Task: estimate the ML-r²SCAN result for amorphous Sb25Ge44As31 (remark: a learned potential made the glass).
Answer: static dielectric constant 27.1

Q: What does ML-r²SCAN+rVV10 with HSE06 band edges give for ZnAs2(100) on top of YNiBi(110)?
A: The valence offset (film less substrate) is -0.54 eV.

Task: estimate the ML-r²SCAN with HSE06 band edges result for the point defect Sc_Zn in Zn2Ge2As3Sb (No. 5) (remark: further charges may be stable).
Answer: transition level above valence band (0/-1) 0.81 eV

Task: estimate the ML-r²SCAN result for a V2AlC/AlGaN2(000-1) Schottky junction.
Answer: interface energy -0.30 J/m²

Task: estimate the ML-r²SCAN+rVV10 result for the Bi–Te antisite pair in Bi4Te3S3 (No. 160) (charge: 0).
Answer: energy to exchange two nearby atoms 1.18 eV

Task: estimate the ML-r²SCAN result for Li7Sn8 (No. 10).
Answer: bulk modulus 36.6 GPa

Q: What does ML-r²SCAN with HSE06's shift give for GaGeSiTe glass (atomic ratio Ga:Ge:Si:Te = 19:17:18:46) (remark: a learned potential made the glass; this method failed a lab check)?
A: The predicted Tauc gap is 0.80 eV.

Task: estimate the ML-r²SCAN result for MgAs6Ir7Au3 (No. 229).
Answer: resistivity at 300 K 64 μΩ cm

Task: estimate the ML-r²SCAN result for RbAu(SO4)2 (No. 2) (remark: without LO-TO splitting).
Answer: highest zone-center phonon 1281 cm-1

Task: estimate the ML-r²SCAN result for Se in Ag at 900 K.
Answer: free energy of segregation to grain boundaries -0.30 eV

Task: estimate the ML-r²SCAN result for ScMgCuGa (No. 216).
Answer: plasma frequency 5.47 eV

Task: estimate the ML-HSE result for the point defect N_O in SrLaMgTaO6 (No. 7) (remark: further charges may be stable).
Answer: transition level above valence band (0/-1) 2.03 eV